# Approximate values from a learned model for possibly hypothetical materials (not calculations)

With ML-r2SCAN+rVV10, we obtain for SnGaSe (P-3m1) (remark: without LO-TO splitting) an ω<sub>max</sub>(Γ) of 260 cm⁻¹.
With ML-r2SCAN, we obtain for Au<sub>6</sub>La<sub>2</sub>Ge<sub>3</sub> (R-3c) a predicted E<sub>g</sub> of 0.00 eV.
Calculations on a-(SnO<sub>2</sub>)<sub>0.554</sub>(SiO<sub>2</sub>)<sub>0.217</sub>(P<sub>2</sub>O<sub>5</sub>)<sub>0.087</sub>(ZnO)<sub>0.141</sub> with ML-r2SCAN+rVV10 (remark: a learned potential made the glass) yield a formation energy of -2.06 eV/atom.
With ML-r2SCAN and r2SCAN+rVV10, we obtain for SrY2Te4 (Pnma) a high-frequency dielectric constant ε<sub>∞</sub> of 7.53.